Surrogate-model predictions

According to surrogate HSE06, Cd on the Al site paired with substitutional Na on the Al sublattice in wurtzite AlN [P63mc] (remark: shallow levels aren't counted) has a (+1/0) level measured from the valence band maximum of 0.39 eV.

At the surrogate HSE06 level, As on Hf's site next to Sn on Hf's site in monoclinic HfO2 (remark: shallow levels aren't counted) shows an energy of the +1/-1 transition above the valence band top of 3.28 eV.

At the ML-estimated HSE06 level, the first-neighbour pair formed by Lu on the Zn sublattice and the N interstitial in wurtzite ZnO (remark: shallow levels aren't counted) shows a thermodynamic +2/+1 level above the valence band of 0.35 eV.

At the surrogate HSE06 level, the Be_Zr substitutional defect immediately neighbouring interstitial O in HfZrO4 [Pc] (an ordered alloy) (remark: shallow levels aren't counted) shows a -2/-4 level, VBM-referenced of 2.71 eV.

According to estimated HSE06, Ta occupying one Al site in the first coordination shell of substitutional Y on the Al site in alpha-Al2O3 [R-3c] (remark: shallow levels aren't counted) has a -1/-2 charge-state transition energy above the VBM of 7.35 eV.

At the estimated HSE06 level, Mg on the C sublattice and one Pt atom in place of a host C atom on neighbouring sites in 4H-SiC [P63mc] (remark: shallow levels aren't counted) shows a transition level for +3/+2 relative to the VBM of 0.17 eV.

According to ML-estimated HSE06, a Ca_Si substitution next to a F atom occupying an O site in α-quartz SiO2 [P3221] (remark: shallow levels aren't counted) has a thermodynamic +2/+1 level above the valence band of 0.45 eV.

According to surrogate HSE06, the B_Si-Sn_Si pair in beta-Si3N4 (remark: shallow levels aren't counted) has a (0/-1) level measured from the valence band maximum of 0.9 eV.

According to ML-estimated HSE06, a Cu interstitial beside interstitial Be in cubic diamond (C) (remark: shallow levels aren't counted) has an energy of the +2/+1 transition above the valence band top of 1.3 eV.

At the surrogate HSE06 level, a Mn interstitial paired with an O_i interstitial in β-Ga2O3 (remark: shallow levels aren't counted) shows a +3/+2 charge-state transition energy above the VBM of 1.23 eV.

According to ML-predicted HSE06, As substituting for B paired with Ta at a site normally held by B at nearest-neighbour distance in cubic BAs [F-43m] (remark: shallow levels aren't counted) has a ε(+1/0) − E_V of 1.26 eV.

According to ML-predicted HSE06, a vacancy of N next to interstitial O in wurtzite GaN (remark: shallow levels aren't counted) has an energy of the +1/-1 transition above the valence band top of 2.08 eV.